Properties predicted by machine learning:

When P-3m1 ZrS2(0001) on Pm-3m NdHg(110) is calculated with ML-r2SCAN+rVV10 (remark: this method failed a lab check), the work per unit area to separate the interface into two free surfaces is 1.53 J/m^2.
We ran ML-r2SCAN+rVV10 on P4/mmm CuAu(101) on P21/c BaO2H2(001) (remark: this method failed a lab check) and found that its work per unit area to separate the interface into two free surfaces is 0.72 J/m^2.
We ran ML-r2SCAN+rVV10 on SrCO3 (101) (Pnma) covered by TiO2 (112) (I41/amd) (remark: this method failed a lab check) and found that its work per unit area to separate the interface into two free surfaces is 0.72 J/m^2.
When Cu (110) (Fm-3m) covered by RbBr (100) (Fm-3m) is calculated with ML-r2SCAN+rVV10 (remark: this method failed a lab check), the work per unit area to separate the interface into two free surfaces is 0.60 J/m^2.
We ran ML-r2SCAN+rVV10 on Si (110) (Fd-3m) covered by Ca3BN3 (110) (P4/mmm) (remark: this method failed a lab check) and found that its work per unit area to separate the interface into two free surfaces is 1.66 J/m^2.
We ran ML-r2SCAN+rVV10 on ZnGeAs2 (110) (I-42d) covered by BaTe2 (112) (I4/mcm) (remark: this method failed a lab check) and found that its work per unit area to separate the interface into two free surfaces is 0.68 J/m^2.
We ran ML-r2SCAN+rVV10 on Cs2S3 (010) (Cmc21) covered by HgCdTe2 (100) (P-4m2) [zincblende (110)] (remark: this method failed a lab check) and found that its work per unit area to separate the interface into two free surfaces is 0.31 J/m^2.
We ran ML-r2SCAN+rVV10 on LaVO4 (010) (P21/c) covered by MoTe2 (001) (P21/m) (remark: this method failed a lab check) and found that its work per unit area to separate the interface into two free surfaces is 0.32 J/m^2.
We ran ML-r2SCAN+rVV10 on TiGe2 (010) (Fddd) covered by Sr (0001) (P63/mmc) (remark: this method failed a lab check) and found that its work per unit area to separate the interface into two free surfaces is 1.81 J/m^2.
We ran ML-r2SCAN+rVV10 on Fm-3m ScSe(100) on Fd-3m Bi2Sn2O7(110) (remark: this method failed a lab check) and found that its work per unit area to separate the interface into two free surfaces is 1.74 J/m^2.
We ran ML-r2SCAN+rVV10 on RuSe2 (100) (Pa-3) covered by SiS2 (010) (Ibam) (remark: this method failed a lab check) and found that its work per unit area to separate the interface into two free surfaces is 0.34 J/m^2.
When Cs2PbCl6 (111) (Fm-3m) covered by TiAl (001) (P4/mmm) is calculated with ML-r2SCAN+rVV10 (remark: this method failed a lab check), the work per unit area to separate the interface into two free surfaces is 3.22 J/m^2.
When La2O2Se (01-11) (P-3m1) covered by TiTc (100) (Pm-3m) is calculated with ML-r2SCAN+rVV10 (remark: this method failed a lab check), the work per unit area to separate the interface into two free surfaces is 1.86 J/m^2.
When Fm-3m SrSe(100) on P63/mmc Hf2S(10-10) is calculated with ML-r2SCAN+rVV10 (remark: this method failed a lab check), the work per unit area to separate the interface into two free surfaces is 0.79 J/m^2.
When P63/mmc MoTe2(0001) on Fd-3m PrMg2(100) is calculated with ML-r2SCAN+rVV10 (remark: this method failed a lab check), the work per unit area to separate the interface into two free surfaces is 0.97 J/m^2.
When Si (111) (Fd-3m) covered by CuSe2 (010) (Pnnm) is calculated with ML-r2SCAN+rVV10 (remark: this method failed a lab check), the work per unit area to separate the interface into two free surfaces is 1.95 J/m^2.
We ran ML-r2SCAN+rVV10 on Ba3W2O9 (11-20) (R-3c) covered by ZnTe (111)B (F-43m) (remark: this method failed a lab check) and found that its work per unit area to separate the interface into two free surfaces is 0.64 J/m^2.
We ran ML-r2SCAN+rVV10 on Ge (110) (Fd-3m) covered by TaN (11-20) (P-62m), lattice match 3 (remark: this method failed a lab check) and found that its work per unit area to separate the interface into two free surfaces is 1.35 J/m^2.
When Pb2ZrTiO6 (110) (I4mm) [perovskite (100)] covered by LiOH (001) (P4/nmm) is calculated with ML-r2SCAN+rVV10 (remark: this method failed a lab check), the work per unit area to separate the interface into two free surfaces is 0.91 J/m^2.
We ran ML-r2SCAN+rVV10 on BaMoO3 (100) (Pm-3m) covered by AgInTe2 (001) (I-42d) (remark: this method failed a lab check) and found that its work per unit area to separate the interface into two free surfaces is 0.96 J/m^2.
When ZnTe (110) (F-43m) covered by InP (110) (F-43m) is calculated with ML-r2SCAN+rVV10 (remark: this method failed a lab check), the work per unit area to separate the interface into two free surfaces is 1.23 J/m^2.
We ran ML-r2SCAN+rVV10 on Al4CO4 (110) (Cmc21) covered by Co (0001) (P63/mmc) (remark: this method failed a lab check) and found that its work per unit area to separate the interface into two free surfaces is 1.20 J/m^2.
When Cu (111) (Fm-3m) covered by Zr3AlN (001) (Cmcm), lattice match 2 is calculated with ML-r2SCAN+rVV10 (remark: this method failed a lab check), the work per unit area to separate the interface into two free surfaces is 3.13 J/m^2.
We ran ML-r2SCAN+rVV10 on BN (110) (F-43m) covered by BiOI (001) (P4/nmm) (remark: this method failed a lab check) and found that its work per unit area to separate the interface into two free surfaces is 0.27 J/m^2.